Estimated by a model fitted to DFT

Compound & Space group & System & Method & Result \\
\hline
zinc-blende GaP & F-43m & interstitial Cu next to interstitial Fe & ML-predicted HSE06 hybrid DFT & complex binding energy for (Cu(i)–Fe(i))′ formed from Cu(i)′ + Fe(i)^× (positive means attraction) 0.49 eV \\
4H-silicon carbide & P6_3mc & Fe in an interstitial position paired with a B-on-C substitution & ML-estimated HSE06 hybrid DFT & complex binding energy for (B(C)–Fe(i))^× formed from B(C)′ + Fe(i)^• (positive means attraction) 1.08 eV \\
diamond cubic silicon & Fd-3m & N in an interstitial position paired with Li in an interstitial position & ML-HSE06 hybrid DFT & complex binding energy for neutral pair from neutral constituents (positive means attraction) 1.66 eV \\
IGZO & P2/m & Sr-on-Ga substitution paired with a Sn-on-Zn substitution, ordered arrangement of the alloy atoms & surrogate HSE06 hybrid DFT & complex binding energy for (Sn(Zn)–Sr(Ga))^•• formed from Sn(Zn)^•• + Sr(Ga)^× (positive means attraction) 0.18 eV \\
HZO & Pc & Li in an interstitial position paired with a Mg-on-Zr substitution, ordered arrangement of the alloy atoms & surrogate HSE06 hybrid DFT & complex binding energy for Fermi energy at mid-gap (positive means attraction) 0.93 eV \\
monoclinic hafnia & P2_1/c & Y-on-Hf substitution paired with a Na-on-Hf substitution & ML-predicted HSE06 hybrid DFT & complex binding energy for Fermi energy at mid-gap (positive means attraction) -0.56 eV \\
alpha-aluminum oxide & - & interstitial Al paired with a Sc-on-Al substitution & ML-HSE06 hybrid DFT & complex binding energy for (Sc(Al)–Al(i))^••• formed from Sc(Al)^× + Al(i)^••• (positive means attraction) 0.5 eV \\
β-gallium(III) oxide & - & Sb-on-Ga substitution paired with a P-on-Ga substitution & surrogate HSE06 hybrid DFT & complex binding energy for (P(Ga)–Sb(Ga))^•• formed from P(Ga)^•• + Sb(Ga)^× (positive means attraction) 0.43 eV \\
2H-aluminum nitride & - & Fe-on-Al substitution paired with a Cl-on-N substitution & ML-predicted HSE06 hybrid DFT & complex binding energy for (Cl(N)–Fe(Al))^• formed from Cl(N)^•• + Fe(Al)′ (positive means attraction) 1.92 eV \\
wurtzite gallium(III) nitride & P6_3mc & Lu-on-Ga substitution paired with a Ge-on-Ga substitution & ML-predicted HSE06 hybrid DFT & complex binding energy for (Ge(Ga)–Lu(Ga))^• formed from Ge(Ga)^• + Lu(Ga)^× (positive means attraction) 0.04 eV \\
zinc-blende GaAs & F-43m & Br on As's site next to interstitial H & estimated HSE06 hybrid DFT & complex binding energy for Fermi energy at the conduction band edge (positive means attraction) 0.8 eV \\
anatase titania & I4_1/amd & Fe in an interstitial position paired with a P-on-O substitution & ML-estimated HSE06 hybrid DFT & complex binding energy for (P(O)–Fe(i))^•••••• formed from P(O)^••••• + Fe(i)^• (positive means attraction) -0.32 eV \\
α-quartz SiO2 & P3221 & Ag on Si's site next to Mg on Si's site & estimated HSE06 hybrid DFT & complex binding energy for neutral pair from neutral constituents (positive means attraction) 3.11 eV \\
beta-Si3N4 & P63/m & O on N's site next to S on N's site & ML-estimated HSE06 hybrid DFT & complex binding energy for (O(N)–S(N))′′ formed from O(N)′ + S(N)′ (positive means attraction) 1.29 eV \\
zinc-blende SiGe & F-43m & F on Si's site next to interstitial N, an ordered alloy & estimated HSE06 hybrid DFT & complex binding energy for (F(Si)–N(i))′ formed from F(Si)^× + N(i)′ (positive means attraction) 1.7 eV \\
diamond (carbon) & - & Fe in an interstitial position paired with a lattice vacancy & ML-estimated HSE06 hybrid DFT & complex binding energy for neutral pair from neutral constituents (positive means attraction) 8.03 eV \\